Estimated by a model fitted to DFT

cubic SrO(100)/orthorhombic InSbS3(001) junction by ML-predicted r²SCAN+rVV10 => work of separation 0.46 J/m^2
orthorhombic Ca2Ge(001)/tetragonal PtS(112) junction by ML-predicted r²SCAN+rVV10 => work of separation 2.37 J/m^2
orthorhombic PdGe(011)/orthorhombic BiTaO4(010) junction by ML-predicted r²SCAN+rVV10 (remark: this method failed a lab check: work of separation) => work of separation 0.92 J/m^2
R3m MoS2(0001) on Amm2 BaTiO3(100) by ML-predicted r²SCAN+rVV10 => work of separation 0.6 J/m^2
orthorhombic Ni3B(010)/trigonal Ba5Ta4O15(0001) junction by ML-predicted r²SCAN+rVV10 (remark: this method failed a lab check: work of separation) => work of separation 1.21 J/m^2
orthorhombic CaCl2(100)/hexagonal CaTa4O11(10-12) junction by ML-predicted r²SCAN+rVV10 => work of separation 0.96 J/m^2
monoclinic Pt3Si(11-1)/hexagonal Mg(10-10) junction by ML-predicted r²SCAN+rVV10 => work of separation 3.06 J/m^2
cubic Nb(111)/cubic YP(100) junction by ML-predicted r²SCAN+rVV10 => work of separation 2.24 J/m^2